Predictions of a model fitted to DFT for known or invented materials

compound  functional  remark  density [g/cm³]
a-(SnO2)0.611(In2O3)0.274(ZrO2)0.115  ML-r²SCAN+rVV10  a learned potential made the glass  6.59
Fe70Ge9P21 amorphous alloy (at.%)  ML-DFT (r2SCAN)  a learned potential made the glass  7.16